About these data: all values are estimated by a machine-learned model of the named method and are neither calculated nor measured. Some random noise has been added.

The short answer is that the ML-estimated HSE06 E_bind (neutral pair from neutral constituents, isolated defects minus complex) for a nearest-neighbor F_Si–Br_Si pair in diamond cubic Si is 3.3 eV.
The ML-estimated r2SCAN prediction for the relaxed separation work (lower of the values for leaving the impurity on the film or on the substrate) of Ag(111) on Ta-terminated TaN(0001) (tungsten carbide structure) with N at a coverage of 3/4 ML between them (remark: not checked against measurements) is about 0.82 J/m^2.
The ML-estimated HSE06 result for the binding energy (positive if they attract) (between neutral defects) of a nearest-neighbor Mn_i–Cr_Si pair in zinc-blende Si0.5Ge0.5 (F-43m, an ordered alloy) is 2.10 eV.
We consider an extra F atom between lattice sites at the buried interface of YCu₅-covered Si(001) (remark: an idealized interface), for which the ML-estimated r2SCAN dopant segregation energy is -1.89 eV.
In the ML-estimated HSE06 description of a pair made of an aluminum interstitial defect and a copper interstitial defect in ZnTe (zinc telluride) (F-43m, no. 216), the binding energy (positive if they attract) (between neutral defects) is 0.74 eV.
In ML-estimated r2SCAN, the segregation energy per atom (most stable interface position minus a position inside the semiconductor) associated with an interface between Ni₅Ga₃ and Si(001) containing a single Se atom replacing Si (remark: an idealized interface) is -1.37 eV.
For a complex of B incorporated on the W sublattice and Cr incorporated on the W sublattice in 2H-WS2 (P6_3/mmc), the ML-estimated HSE06 binding energy of the complex (energy cost of separating the pair) for neutral pair from neutral constituents is 1.00 eV.
If you need the E_bind (neutral pair from neutral constituents, positive if bound) for a vacancy–B defect pair (V_Hf–B_i) in ferroelectric orthorhombic hafnium dioxide, ML-estimated HSE06 gives about 9.4 eV.
Next is the Ag interstitial at the buried interface of Nb (bcc)-covered Si(110) (remark: an idealized interface), where ML-estimated r2SCAN puts the segregation energy at -1.9 eV.
We report the ML-estimated HSE06 defect binding energy (pair and separate parts all uncharged, positive means bound) for a complex of B on the Mo sublattice and an added C atom on top of the layer at nearest-neighbour separation in monolayer MoSe₂ as 2.98 eV.
We consider a single Sn atom replacing Si at the interface that Si(001) forms with LaZn (remark: an idealized interface), for which the ML-estimated r2SCAN best-site segregation energy is -0.88 eV.
Turning to the YGe (CrB type)/Si(001) heterointerface hosting one Ta atom in an interstitial position (remark: an idealized interface), the ML-estimated r2SCAN interface segregation energy (lowest-energy interface site minus semiconductor bulk site) amounts to about -2.20 eV.
ML-estimated r2SCAN dopant segregation energy for one Be atom in place of a host Si atom where Er meets Si(110) (remark: an idealized interface): about -2.94 eV.
Modelling interstitial Al at the boundary between Ge(001) and a film of WSi₂ (remark: an idealized interface) with ML-estimated r2SCAN, one finds that the bulk-to-interface transfer energy (dopant energy at the best interface site minus that in the semiconductor) is -2.80 eV.
Checked the ML-estimated r2SCAN+rVV10 interfacial work of separation (both surfaces relaxed, impurity retained by the one that binds it more strongly) for MgF₂(100) (rutile structure) coated with Cu(111), with 1.1e15 H atoms per square centimetre at the boundary (remark: this method failed a lab check: a work of adhesion's change between two substrates) and got 0.4 J/m^2.
